These calculated values have been blurred a little, so none is exact

formula & symmetry & system & theory & remark & result \\
\hline
HfSiO4 & I41/amd & Si on Hf's site next to Ti on Hf's site & approximate hybrid DFT (HSE06) & the host may rearrange around Si_Hf–Ti_Hf(+2) & trap level Et − Ev (2+/+) 0.15 eV \\
alpha-aluminum(III) oxide & - & carbon–vacancy complex (C_O–V_O) & approximate hybrid DFT (HSE06) & the host may rearrange around C_O–v_O(-2) & trap level Et − Ev (−/2−) 5.17 eV \\
monoclinic hafnium(IV) oxide & - & vacancy–hydrogen complex (V_O–H_i) & approximate hybrid DFT (HSE06) & at or just beyond a band edge in HSE06 & trap level Et − Ev (2−/3−) 5.91 eV \\
ordered Hf0.5Zr0.5O2 & Pc & oxygen–oxygen complex (O_i–O_i), ordered alloy & approximate hybrid DFT (HSE06) & O_i–O_i(-4) may not be converged & trap level Et − Ev (0/4−) 1.95 eV \\
wurtzite gallium mononitride & - & manganese–zinc complex (Mn_Ga–Zn_Ga) & approximate hybrid DFT (HSE06) & - & trap level Et − Ev (+/0) 1.35 eV \\
InGaZnO4 (indium gallium zinc oxide) & P2/m & zinc divacancy (V_Zn–V_Zn), ordered alloy & approximate hybrid DFT (HSE06) & v_Zn–v_Zn can rearrange into a lower defect & trap level Et − Ev (−/3−) 1.84 eV \\
4H-carborundum & - & carbon interstitial & approximate hybrid DFT (HSE06) & - & trap level Et − Ev (2+/+) 1.09 eV \\
monoclinic zirconium(IV) oxide & P21/c & hafnium–niobium complex (Hf_Zr–Nb_Zr) & approximate hybrid DFT (HSE06) & - & trap level Et − Ev (+/0) 3.59 eV \\